Estimated by a model fitted to DFT

1. NiAl (110) grown on CaTi₂O₄ (021): surrogate r²SCAN+rVV10 work of separation per unit area 2.58 J/m2
2. Fm-3m TaN(100) on Pm-3m MgAu(110): surrogate r²SCAN+rVV10 work of separation per unit area 1.87 J/m2
3. LaRh (010) grown on KO (010): surrogate r²SCAN+rVV10 (remark: this method failed a lab check: work of separation) work of separation per unit area 0.82 J/m2
4. Al₃Sc (111) coating on LaScO₃ (100): surrogate r²SCAN+rVV10 (remark: this method failed a lab check: a work of adhesion's change between two substrates) interface separation energy 1.32 J/m2
5. I4/mmm Y2BiO2(103) on P63/mmc V2GaC(0001): surrogate r²SCAN+rVV10 work of separation per unit area 2.61 J/m2
6. ZrMo₂ (111) grown on NdCd (111): surrogate r²SCAN+rVV10 work of separation per unit area 3.93 J/m2
7. Ba₂PCl (0001) grown on Si (111): surrogate r²SCAN+rVV10 work of separation per unit area 0.98 J/m2
8. FeSe₂ (101) grown on As₂Se₃ (010): surrogate r²SCAN+rVV10 work of separation per unit area 0.36 J/m2
9. PbS (100) grown on cubic PbTiO₃ (100): surrogate r²SCAN+rVV10 work of separation per unit area 0.73 J/m2
10. trigonal GeO₂ (011̄1) grown on K₂Te (110): surrogate r²SCAN+rVV10 work of separation per unit area 1.24 J/m2
11. YH₂ (110) grown on Pm (0001): surrogate r²SCAN+rVV10 work of separation per unit area 1.65 J/m2
12. Pb (111) grown on InP (100): surrogate r²SCAN+rVV10 (remark: this method failed a lab check: work of separation) work of separation per unit area 1.21 J/m2
13. SrTl (110) grown on FePt (001): surrogate r²SCAN+rVV10 work of separation per unit area 2.64 J/m2
14. Fm-3m PbSe(111) on P63/mmc Al5C3N(0001): surrogate r²SCAN+rVV10 work of separation per unit area 0.42 J/m2
15. K₂Se (111) grown on CaI₂ (0001): surrogate r²SCAN+rVV10 work of separation per unit area 0.15 J/m2
16. SrCaGe (001) grown on Rb₂S (111): surrogate r²SCAN+rVV10 work of separation per unit area 0.42 J/m2
17. K₂PtCl₄ (111) grown on SnO₂ (100): surrogate r²SCAN+rVV10 work of separation per unit area 0.52 J/m2
18. CsCuO (100) grown on TaON (100): surrogate r²SCAN+rVV10 work of separation per unit area 0.74 J/m2
19. R-3m KLuS2(0001) on P21/c La2SiO5(100): surrogate r²SCAN+rVV10 work of separation per unit area 0.49 J/m2
20. In (101) coating on YB₂ (101̄1): surrogate r²SCAN+rVV10 (remark: this method has passed no lab check, and failed one on pairs that react) interface separation energy 1.87 J/m2
21. I41md NbP(001) on I-42d CaGeN2(001): surrogate r²SCAN+rVV10 (remark: this method failed a lab check: work of separation) work of separation per unit area 2.8 J/m2
22. HfS₃ (001) grown on Rh₂O₃ (001): surrogate r²SCAN+rVV10 work of separation per unit area 0.57 J/m2
23. ErSb (100) grown on CuAl (112̄): surrogate r²SCAN+rVV10 work of separation per unit area 1.5 J/m2
24. P63/mmc ZrNi3(0001) on I4/mmm MoSi2(001): surrogate r²SCAN+rVV10 work of separation per unit area 4.22 J/m2